Estimates from a network trained on simulations for known or invented materials (not simulated directly):

Calculations on amorphous Hf60Ti21La19 oxide with ML-r²SCAN+rVV10 (remark: a learned potential made the glass) yield a formation energy of -3.68 eV atom⁻¹. Calculations on a-Mg0.54Si0.46O0.715N0.497 with ML-r²SCAN+rVV10 (remark: a learned potential made the glass) yield a formation energy of -2.20 eV atom⁻¹. Calculations on Cr53Mg20Y11Si16 amorphous alloy with ML-r²SCAN (remark: a learned potential made the glass) yield a formation energy of 0.15 eV atom⁻¹. With ML-r²SCAN+rVV10, we obtain for a-(SiO2)0.936(La2O3)0.064 (remark: a learned potential made the glass) a formation energy of -3.07 eV atom⁻¹. With ML-r²SCAN+rVV10, we obtain for a-Ge27Si14Sb38Te21 (remark: a learned potential made the glass) a formation energy of 0.12 eV atom⁻¹. Calculations on amorphous Si72P15Al13 oxide with ML-r²SCAN+rVV10 (remark: a learned potential made the glass) yield a formation energy of -2.88 eV atom⁻¹. With ML-r²SCAN+rVV10, we obtain for a-In77Ga10Se13 (remark: a learned potential made the glass) a formation energy of -0.07 eV atom⁻¹. With ML-r²SCAN+rVV10, we obtain for amorphous Nb67Ti33 oxide (remark: a learned potential made the glass) a formation energy of -2.98 eV atom⁻¹. With ML-r²SCAN+rVV10, we obtain for amorphous 52TiO2·26GeO2·22WO3 (remark: a learned potential made the glass) a formation energy of -2.59 eV atom⁻¹. Calculations on amorphous Ta61Al28Zr11 oxide with ML-r²SCAN+rVV10 (remark: a learned potential made the glass) yield a formation energy of -3.13 eV atom⁻¹. With ML-r²SCAN+rVV10, we obtain for a-Al0.41Hf0.34Zr0.14Si0.11O1.328N0.311 (remark: a learned potential made the glass) a formation energy of -3.02 eV atom⁻¹. Calculations on WSiHfON glass (14.3 at.% W, 10.5 at.% Si, 7 at.% Hf, 48.4 at.% O and 19.8 at.% N) with ML-r²SCAN+rVV10 (remark: a learned potential made the glass) yield a formation energy of -2.23 eV atom⁻¹. Calculations on amorphous Si70Na19K11 oxide with ML-r²SCAN+rVV10 (remark: a learned potential made the glass) yield a formation energy of -2.84 eV atom⁻¹. Calculations on a-Ti27Ge64As9 with ML-r²SCAN+rVV10 (remark: a learned potential made the glass) yield a formation energy of -0.11 eV atom⁻¹. With ML-r²SCAN+rVV10, we obtain for amorphous 54SnO2·26MgO·20GeO2 (remark: a learned potential made the glass) a formation energy of -1.99 eV atom⁻¹. Calculations on Ni84Al16 amorphous alloy with ML-r²SCAN (remark: a learned potential made the glass) yield a formation energy of -0.11 eV atom⁻¹. With ML-r²SCAN+rVV10, we obtain for amorphous C68H32 at 2.656 g/cm³ (remark: a learned potential made the glass) a formation energy of 0.35 eV atom⁻¹. With ML-r²SCAN+rVV10, we obtain for amorphous Hf53Ga34Ti13 oxide (remark: a learned potential made the glass) a formation energy of -3.17 eV atom⁻¹. With ML-r²SCAN+rVV10, we obtain for amorphous Ni57Hf29Nb14 oxide (remark: a learned potential made the glass) a formation energy of -2.64 eV atom⁻¹. With ML-r²SCAN+rVV10, we obtain for a-In54C31H15 (2.161 g/cc) (remark: a learned potential made the glass) a formation energy of 0.17 eV atom⁻¹. Calculations on amorphous Zn36Te35Ge29 oxide with ML-r²SCAN+rVV10 (remark: a learned potential made the glass) yield a formation energy of -1.49 eV atom⁻¹. With ML-r²SCAN, we obtain for Fe45Ni23Zr20B12 amorphous alloy (remark: a learned potential made the glass) a formation energy of -0.08 eV atom⁻¹. With ML-r²SCAN, we obtain for amorphous Zr40N60 (remark: a learned potential made the glass) a formation energy of -1.76 eV atom⁻¹. With ML-r²SCAN+rVV10, we obtain for a-Si41C47N12 (at.%, 2.682 g/cc) (remark: a learned potential made the glass) a formation energy of 0.11 eV atom⁻¹.